Neural-network predictions for materials that may not exist (not first-principles results)

compound	space group	case	functional	ionization potential [eV]
Mg₃P₃Y (010)	C2/m	-	ML-r2SCAN	4.6
FO₅RbU₂ (112)	P4/mmm	-	ML-r²SCAN+U	4.4
Ba2NiWO6	I4/m	(100) surface	ML-r2SCAN	5.6
BeMg2Te3	Cmce	(110) surface	ML-r²SCAN+rVV10	5.9
RbSbTe₂ (101̄4)	R3̄m	-	ML-r²SCAN+rVV10	4.4
B₂O₆PdSn (100)	P1̄	-	ML-r2SCAN	6.4
Cr₂O₉Sb₂Tl₂ (110)	P1̄	-	ML-r2SCAN	5.1
GeO₆S₂ (010)	P2₁/c	-	ML-r2SCAN	8.3
K3H6Se2SI3	Pmma	(001) surface	ML-r²SCAN+rVV10	5.7
Mn2SeS	P-6m2	(0001) surface	ML-r²SCAN+rVV10	5.7
Ba₃Hg₅Te₁₀Zn₂ (100)	I4̄m2	-	ML-r²SCAN+rVV10	5.0
O₇Rb₂Sc₄ (112̄0)	P3̄1m	-	ML-r2SCAN	4.5